Estimates from a network trained on simulations for materials that may not exist (not calculations).

| formula | theory | electron barrier [eV] |
|---|---|---|
| Cu₃Au(111) on top of LiF(110) | ML-r2SCAN+rVV10 with HSE06 band edges | 6.16 |
| TiAl(101) on top of LiF(001) | ML-r2SCAN+rVV10 with HSE06 band edges | 5.19 |
| Ba(110) on top of β-gallia-type Ga₂O₃(010) | ML-r2SCAN+rVV10 with HSE06 band edges | 0.36 |
| V(110) on top of YF₃(010) | ML-r2SCAN+rVV10 with HSE06 band edges | 3.31 |
| Ta(110) on top of NaCl(110) | ML-r2SCAN+rVV10 with HSE06 band edges | 1.73 |
| Au(111) on top of Sc₂O₃(110) | ML-r2SCAN+rVV10 with HSE06 band edges | 3.21 |
| Os(0001) on top of BaO(001) | ML-r2SCAN+rVV10 with HSE06 band edges | 1.96 |
| Ti(0001) on BaO(001) (rock salt structure) | ML-r2SCAN+rVV10 with HSE06 band edges | -0.13 |
| Tl(0001) on top of SnO₂(100) | ML-r2SCAN+rVV10 with HSE06 band edges | -0.70 |
| Nb(110) on top of layered boron nitride-type BN(0001) | ML-r2SCAN+rVV10 with HSE06 band edges | 2.60 |
| W(110) on LiAlO2(100) (γ-LiAlO2 structure) | ML-r2SCAN+rVV10 with HSE06 band edges | 2.28 |
| Pb(001) on top of CdF₂(110) | ML-r2SCAN+rVV10 with HSE06 band edges | 0.54 |
| TiAl(101) on top of LaPO₄(010) | ML-r2SCAN+rVV10 with HSE06 band edges | 2.77 |
| Fe(110) on InTaO4(−111) (wolframite structure) | ML-r2SCAN+rVV10 with HSE06 band edges | 1.76 |
| Au(001) on top of ZnGa₂O₄(001) | ML-r2SCAN+rVV10 with HSE06 band edges | 1.55 |
| Ag(001) on top of Ta₃N₅(011) | ML-r2SCAN+rVV10 with HSE06 band edges | 0.03 |
| CuPd(110) on C(111) (diamond structure) | ML-r2SCAN+rVV10 with HSE06 band edges | 3.86 |
| Bi(0001) on TeO2(101) (paratellurite structure) | ML-r2SCAN+rVV10 with HSE06 band edges | 1.50 |
| Cu₃Au(111) on top of Si₂N₂O(110) | ML-r2SCAN+rVV10 with HSE06 band edges | 4.34 |
| Ta(110) on Al2SiO5(001) (andalusite structure) | ML-r2SCAN+rVV10 with HSE06 band edges | 3.04 |
| CuPd(110) on top of YF₃(010) | ML-r2SCAN+rVV10 with HSE06 band edges | 4.15 |
| Ta(110) on top of AlN(112̄0) | ML-r2SCAN+rVV10 with HSE06 band edges | 2.52 |
| AgMg(110) on top of LaScO₃(001) | ML-r2SCAN+rVV10 with HSE06 band edges | 1.89 |
| Os(0001) on YVO4(100) (zircon structure) | ML-r2SCAN+rVV10 with HSE06 band edges | 0.59 |
| Ta(110) on top of Mg-ended KMgF₃(001) | ML-r2SCAN+rVV10 with HSE06 band edges | 3.54 |
| Mo(110) on AlN(10−10) (wurtzite structure) | ML-r2SCAN+rVV10 with HSE06 band edges | 2.79 |
| Ru(0001) on La2SiO5(100) (X1 oxyorthosilicate structure) | ML-r2SCAN+rVV10 with HSE06 band edges | 2.78 |
| Ga(010) on top of InTaO₄(010) | ML-r2SCAN+rVV10 with HSE06 band edges | 1.50 |
| Bi(0001) on SnO2(110) (rutile structure) | ML-r2SCAN+rVV10 with HSE06 band edges | -0.47 |
| Ni(111) on top of MgTiO₃(101̄4) | ML-r2SCAN+rVV10 with HSE06 band edges | 1.27 |
| In(101) on top of Mg₂SiO₄(100) | ML-r2SCAN+rVV10 with HSE06 band edges | 2.96 |